Machine-learning estimates, not calculations

[ML-HSE06] wurtzite ZnO, interstitial Be and a single Na atom replacing Zn on neighbouring sites: binding energy (attraction positive) for Na_Zn(-1) + Be_i(+2) → Na_Zn–Be_i(+1) = 1.58 eV
[surrogate HSE06] monoclinic HfO2, interstitial Fe atom with an extra N atom between lattice sites as its nearest neighbour: binding energy (Fermi level at mid-gap) = 0.96 eV